Neural-network predictions for known or invented materials (not first-principles results)

compound	symmetry	functional	single-crystal elastic constant C13 [GPa]
Mg₃Ti₂Ag₁₂IrPt	Imm2	ML-DFT-r2SCAN	76
BaSr₇Mg₄TiSi₇O₂₈	P-1	ML-DFT-r2SCAN	69
CaSr2P2	P-3m1	ML-r2SCAN+rVV10	23
ZnMg₃Mn₂O₈	P4mm	ML-r2SCAN+U	115
ZrNbAu	P4/nmm	ML-DFT-r2SCAN	117
Hf₃RhIrCuZn₃	P-6	ML-DFT-r2SCAN	132
Ca₃Ag₄Ge₄	Immm	ML-DFT-r2SCAN	48
B6P5F	C2/m	ML-r2SCAN+rVV10	20